crystal  symmetry  system  theory  result
tetragonal LaAg4Zn8(213)  I4/mmm  -  an ML model of the study of adsorption in HSE06 (starting from r2SCAN's structures)  adsorption energy of CO by HSE06 -0.86 eV
monoclinic Mg2Cd2Hg3S7(10-1)  P21  -  ML-RPBE  adsorption energy of CO by RPBE -0.24 eV
orthorhombic Th3As4(101)  Pnma  -  ML-RPBE  adsorption energy of N by RPBE -0.70 eV
Pt6Cu3Ga2Si  Immm  (001) surface  an ML model of the study of adsorption in HSE06 (starting from r2SCAN's structures)  adsorption energy of NH3 by HSE06 -0.87 eV
rhombohedral HfZrC2(10-14)  R-3m  -  ML-r²SCAN  adsorption energy of CH3 by r2SCAN 0.41 eV
MgZn2Se3  Cmc21  (100) surface  an ML model of the study of adsorption in HSE06+D4 (starting from r2SCAN's structures)  adsorption energy of H by HSE06+D4 1.96 eV
Sr2PtZn  R3m  (0001) surface  ML-r²SCAN  adsorption energy of OH by r2SCAN -2.18 eV
CuTa4Te8  F-43m  (100) surface  ML-r²SCAN  adsorption energy of H2O by r2SCAN -0.72 eV
cubic PdNi8AlFe6(211)  Pm-3m  -  ML-RPBE  adsorption energy of C by RPBE 1.98 eV
hexagonal Gd3CaCoO7(11-20)  P63  -  ML-r²SCAN  adsorption energy of C by r2SCAN 4.14 eV
hexagonal Ni3SiBi2(11-20)  P63/mmc  -  ML-RPBE  adsorption energy of OH by RPBE -0.24 eV
CaTi4C2As3  Immm  (110) surface  ML-RPBE  adsorption energy of OH by RPBE -0.78 eV